Provenance: each value below was estimated by a machine-learned model emulating the named method, and none was calculated or measured. Some random noise has been added.

The predicted binding energy E<sub>b</sub> for neutral pair from neutral constituents (positive if bound) for tungsten in an interstitial position complexed with a substitutional rhenium dopant (W<sub>i</sub>–Re<sub>Ge</sub>) in α-Ge, using estimated HSE06, is 2.7 eV.
For interstitial F next to interstitial N in zinc-blende SiGe (F-43m, an ordered alloy), the E_bind (energy released on pairing) for neutral defects expected from estimated HSE06 is 1.5 eV.
The short answer is that the estimated HSE06 interstitial binding energy (relative to the existing neutral cluster and a distant neutral interstitial, positive if bound) for the Li_i defect trapped by a cluster of one N substituted next to a vacancy in diamond cubic silicon is about 2.8 eV.
Here the neutral-interstitial binding energy for Ge containing interstitial W attached to a vacancy with one As on neighbouring lattice sites is given by estimated HSE06 as 3.16 eV.
Estimated HSE06 predicts the binding energy E_b for neutral pair from neutral constituents (energy released on pairing) for Ge-site Se complexed with Si-site Nb (Se(Ge)–Nb(Si)) in zinc blende SiGe (ordered arrangement of the alloy atoms) to be 1.7 eV.
Estimated pairing energy (energy released on pairing) for neutral defects for La on Si's site next to vanadium on Si's site in zinc-blende SiGe (F-43m, an ordered alloy) (estimated HSE06): 1.7 eV.
Q: What is the estimated HSE06 Eb (neutral pair from neutral constituents, isolated defects minus complex) for interstitial Ni next to interstitial Ta in diamond-cubic Ge (Fd-3m)? A: 1.0 eV.
This section concerns a complex of interstitial Ta and a substitutional P impurity at the Ge site (Ta_i–P_Ge) in zinc-blende SiGe (F-43m, an ordered alloy), whose binding energy for neutral defects (positive = bound) in estimated HSE06 is about 0.6 eV.
